Surrogate-model predictions

2H-WSe2 (space group P63/mmc), Al on W's site next to Cu on W's site by ML-estimated HSE06 (remark: shallow levels aren't counted) -> transition level above valence band (-1/-2) 0.68 eV
ferroelectric orthorhombic HfO2, interstitial Ni next to interstitial O by ML-estimated HSE06 -> binding energy (attraction positive) for Ni_i(-2) + O_i(-2) → Ni_i–O_i(-4) 0.28 eV
2H-WS2 (space group P63/mmc), Mo substituting for W paired with a single S interstitial at nearest-neighbour distance by estimated HSE06 -> binding energy (positive if they attract) (Fermi level at the conduction band's bottom) 0.16 eV
wurtzite GaN, nitrogen vacancy next to interstitial copper by ML-HSE06 -> neutral binding energy 2.31 eV
HfZrO4 (space group Pc), nearest-neighbour configuration of one Mg atom in place of a host Hf atom and W on the Zr sublattice, an ordered alloy by ML-predicted HSE06 -> binding energy (positive if they attract) (Mg_Hf(-2) + W_Zr(+1) → Mg_Hf–W_Zr(-1)) 0.55 eV
cubic Sc2O3 (space group Ia-3), nearest-neighbour pair of one Li atom in an interstitial position and a single Nb atom replacing Sc by ML-estimated HSE06 (remark: shallow levels aren't counted) -> transition level above valence band (-1/-2) 5.65 eV
monoclinic ZrO2, substitutional titanium on the zirconium sublattice beside substitutional phosphorus on the oxygen sublattice by ML-estimated HSE06 (remark: shallow levels aren't counted) -> -1/-2 charge-state transition energy above the VBM 4.2 eV
bixbyite In2O3 (space group Ia-3), B substituting for In paired with Mo substituting for In by ML-predicted HSE06 -> Fermi-level-dependent binding energy at mid-gap 0.62 eV
anatase (TiO2), niobium replacing a titanium atom next to strontium in place of one titanium atom by estimated HSE06 -> binding energy of the pair in charge state -1 0.14 eV
wurtzite AlN (space group P63mc), W-on-Al substitution in the first coordination shell of Mg substituting for Al by ML-predicted HSE06 (remark: shallow levels aren't counted) -> ε(0/-1) above the valence band maximum 4.41 eV
zinc-blende InP, O_P-V_P pair by ML-estimated HSE06 -> binding energy (positive if they attract) (O_P(+1) + v_P(-1) → O_P–v_P(0)) 0.83 eV
silicon, complex of a Pt atom occupying a Si site and an extra, interstitial Mn atom by ML-estimated HSE06 -> binding energy of the pair in charge state -1 1.46 eV
zircon, ZrSiO4, Na_Si substitutional defect and Fe occupying one Zr site side by side by surrogate HSE06 -> charge-conserving binding energy for Fe_Zr(0) + Na_Si(+1) → Fe_Zr–Na_Si(+1) 1.16 eV
alpha-Al2O3, Nb at the Al position adjacent to interstitial vanadium by estimated HSE -> pair binding energy (isolated defects minus complex) for Nb_Al•• + vanadium_i•• → (Nb_Al-vanadium_i)•••• -1.27 eV
α-quartz SiO2, Ga on Si's site next to K on Si's site by ML-predicted HSE06 -> complex binding energy for total charge -4 -2 eV
β-Ga2O3, La on the Ga site paired with Sn at a Ga site by surrogate HSE06 -> pair binding energy for a Fermi level at the host's own trapped hole's level -0.24 eV
zinc-blende CdTe (space group F-43m), Mg_Cd-H_i pair by estimated HSE06 (remark: shallow levels aren't counted) -> thermodynamic charge transition level (+1/-1) from the valence band 1.36 eV
β-SiC, nearest-neighbour pair of one Sc atom in place of a host Si atom and the V_C defect by ML-HSE06 -> charge-neutral pair binding energy 3.95 eV
cassiterite (SnO2), 1NN complex of F occupying one O site with Si occupying one O site by estimated HSE06 -> binding energy in the neutral charge state 1.27 eV
zinc-blende GaAs, first-neighbour pair formed by N occupying one As site and Ti occupying one Ga site by ML-estimated HSE06 (remark: shallow levels aren't counted) -> 0/-1 level, VBM-referenced 1.32 eV
argutite (GeO2), Be_Ge-F_O pair by estimated HSE06 -> binding energy for E_F pinned at mid-gap 1.56 eV
beta-Si3N4 (space group P63/m), C_Si-Nb_Si complex by ML-HSE06 -> binding energy (positive if they attract) (between neutral defects) 0.99 eV
SnO, In interstitial with charge +1, tetragonal by surrogate r2SCAN -> migration barrier 0.64 eV
InGaZnO4 (space group P2/m), Mg on Zn's site next to W on Zn's site, an ordered alloy by ML-predicted HSE06 -> energy released by the reaction Mg_Zn(0) + W_Zn(+4) → Mg_Zn–W_Zn(+4) -0.05 eV
2H-MoS2 (space group P63/mmc), I on S's site next to interstitial Li by ML-predicted HSE06 -> binding energy (positive if they attract) (between neutral defects) -0.43 eV
zinc-blende GaP (space group F-43m), vacancy left by a missing Ga atom next to the V_Ga defect by ML-estimated HSE06 -> neutral-state association energy 1.09 eV
sinoite (Si2N2O), complex of copper substituting for silicon and a vacant oxygen site by ML-HSE06 -> reaction energy gain for Cu_Si(0) + v_O(0) → Cu_Si–v_O(0) 3.61 eV
rock-salt MgO, nearest-neighbor pair of a Cu_i interstitial and Be replacing a Mg atom by ML-predicted HSE06 (remark: shallow levels aren't counted) -> +1/0 charge-state transition energy above the VBM 5.42 eV
tetragonal SrTiO3, Be_Sr-V_Sr complex by estimated HSE06 -> binding energy at E_F = mid-gap 0.08 eV
BAs (space group F-43m), Sb_i, q = +1, zinc-blende by ML-estimated r2SCAN -> migration barrier 1.84 eV
La2O3 (space group P-3m1), 0 state of interstitially diffusing Ag, hexagonal by surrogate HSE06 -> migration barrier 0.69 eV
cubic ZnSe, first-neighbour pair formed by Cl occupying one Se site and Ga substituting for Zn by ML-estimated HSE06 -> binding energy of the 0 complex 0.94 eV